ML estimates for materials that may not exist (not first-principles results).

ML-r²SCAN+rVV10 with HSE06 band edges run on Fm-3m HoS(100) on Fd-3m C(110), fit 4 (remark: this method failed a lab check; 4f levels left out) finished: electron Schottky barrier = 4.21 eV
ML-r²SCAN+rVV10 with HSE06 band edges run on film of hexagonal MoP(10-10) on BaV2Te6(100) (Pnma) (remark: this method failed a lab check) finished: electron Schottky barrier = 0.39 eV
ML-r²SCAN+rVV10 with HSE06 band edges run on film of tetragonal ZrAl3(101) on cubic NaCl(110), coincidence cell 3 (remark: this method failed a lab check) finished: electron Schottky barrier = 1.86 eV
ML-r²SCAN+rVV10 with HSE06 band edges run on film of hexagonal Ru7B3(11-20) on cubic GaP(110) (remark: this method failed a lab check) finished: electron Schottky barrier = 1.21 eV
ML-r²SCAN+rVV10 with HSE06 band edges run on P-3m1 Ta2C(10-10) on P-4m2 AlInAs2(100) [zincblende (110)] (remark: this method failed a lab check) finished: electron Schottky barrier = 0.57 eV
ML-r²SCAN+rVV10 with HSE06 band edges run on film of rhombohedral Bi(0001) on cubic Li3Sb(100) (remark: this method failed a lab check) finished: electron Schottky barrier = 1.15 eV
ML-r²SCAN+rVV10 with HSE06 band edges run on film of cubic LaB6(111) on trigonal SnS2(0001) (remark: this method failed a lab check) finished: electron Schottky barrier = 0.35 eV
ML-r²SCAN+rVV10 with HSE06 band edges run on film of hexagonal Ti2AlN(0001) on trigonal Ge2Sb2Te5(0001) (remark: this method failed a lab check) finished: electron Schottky barrier = -0.09 eV
ML-r²SCAN+rVV10 with HSE06 band edges run on film of cubic TiN(100) on cubic Ca3BiN(110) (remark: this method failed a lab check) finished: electron Schottky barrier = 0.86 eV
ML-r²SCAN+rVV10 with HSE06 band edges run on film of hexagonal Ti2AlC(0001) on tetragonal AlInAs2(100) [zincblende (110)] (remark: this method failed a lab check) finished: electron Schottky barrier = 0.35 eV
ML-r²SCAN+rVV10 with HSE06 band edges run on film of cubic NdMg2(111) on SiO2(100) (P42/mnm) (remark: this method failed a lab check; 4f levels left out) finished: electron Schottky barrier = 2.28 eV
ML-r²SCAN+rVV10 with HSE06 band edges run on film of cubic NiAl(110) on cubic BaSnO3(110), coincidence cell 2 (remark: this method failed a lab check) finished: electron Schottky barrier = -0.55 eV
ML-r²SCAN+rVV10 with HSE06 band edges run on film of trigonal SiTe2(0001) on monoclinic Ba2TiO4(010) (remark: this method failed a lab check) finished: electron Schottky barrier = 4.74 eV
ML-r²SCAN+rVV10 with HSE06 band edges run on film of rhombohedral PtCoO2(0001) on tetragonal AlGaAs2(001) [zincblende (100)] (remark: this method failed a lab check) finished: electron Schottky barrier = 0.86 eV
ML-r²SCAN+rVV10 with HSE06 band edges run on Pa-3 PdSb2(100) on C2/m In2Ge2O7(110) (remark: this method failed a lab check) finished: electron Schottky barrier = 0.34 eV
ML-r²SCAN+rVV10 with HSE06 band edges run on film of tetragonal Pt2Si(100) on cubic NiO(100) (remark: this method failed a lab check) finished: electron Schottky barrier = 2.93 eV
ML-r²SCAN+rVV10 with HSE06 band edges run on film of hexagonal Co(0001) on triclinic HfZrO4(001) [baddeleyite (001)] (remark: this method failed a lab check) finished: electron Schottky barrier = 1.49 eV
ML-r²SCAN+rVV10 with HSE06 band edges run on Pm-3m ScAl3(100) on Pnma Sb2Se3(100) (remark: this method failed a lab check) finished: electron Schottky barrier = 0.44 eV
ML-r²SCAN+rVV10 with HSE06 band edges run on film of cubic TmTl(111) on orthorhombic YAlO3(100) (remark: this method failed a lab check; 4f levels left out) finished: electron Schottky barrier = 2.28 eV
ML-r²SCAN+rVV10 with HSE06 band edges run on Fm-3m NbN(100) on Pm-3m PbTiO3(100) (remark: this method failed a lab check) finished: electron Schottky barrier = 0.07 eV
ML-r²SCAN+rVV10 with HSE06 band edges run on film of cubic YPd3(100) on cubic RuSe2(100) (remark: this method failed a lab check) finished: electron Schottky barrier = -0.07 eV
ML-r²SCAN+rVV10 with HSE06 band edges run on film of orthorhombic FeAl3Si2(001) on cubic CsBr(110) (remark: this method failed a lab check) finished: electron Schottky barrier = 1.81 eV
ML-r²SCAN+rVV10 with HSE06 band edges run on film of cubic Mo3Si(100) on hexagonal CdS(11-20) (remark: this method failed a lab check) finished: electron Schottky barrier = 0.12 eV
ML-r²SCAN+rVV10 with HSE06 band edges run on film of cubic NdTe(100) on cubic CaS(100) (remark: this method failed a lab check; 4f levels left out) finished: electron Schottky barrier = 0.47 eV
ML-r²SCAN+rVV10 with HSE06 band edges run on P-3m1 Ta2C(01-11) on P42/mnm MgF2(100) (remark: this method failed a lab check) finished: electron Schottky barrier = 2.53 eV
ML-r²SCAN+rVV10 with HSE06 band edges run on film of hexagonal Yb3Si5(10-10) on hexagonal Na3Sb(0001) (remark: this method failed a lab check) finished: electron Schottky barrier = 0.14 eV
ML-r²SCAN+rVV10 with HSE06 band edges run on film of tetragonal Nb5Si3(110) on orthorhombic SrH2(100) (remark: this method failed a lab check) finished: electron Schottky barrier = 1.21 eV
ML-r²SCAN+rVV10 with HSE06 band edges run on Fm-3m LuS(100) on F-43m GaP(110) (remark: this method failed a lab check) finished: electron Schottky barrier = 1.38 eV
ML-r²SCAN+rVV10 with HSE06 band edges run on Fm-3m YB12(110) on Pnna GeAsSe(001) (remark: this method failed a lab check) finished: electron Schottky barrier = 1.13 eV
ML-r²SCAN+rVV10 with HSE06 band edges run on Fm-3m TiC(100) on Pm-3m RbGeI3(100) (remark: this method failed a lab check) finished: electron Schottky barrier = 0.69 eV
ML-r²SCAN+rVV10 with HSE06 band edges run on film of cubic Ag(110) on orthorhombic Ag2SO4(011), coincidence cell 2 (remark: this method failed a lab check) finished: electron Schottky barrier = 1.41 eV
ML-r²SCAN+rVV10 with HSE06 band edges run on film of cubic HfB12(100) on rhombohedral GeTe(11-20) (remark: this method failed a lab check) finished: electron Schottky barrier = 0.65 eV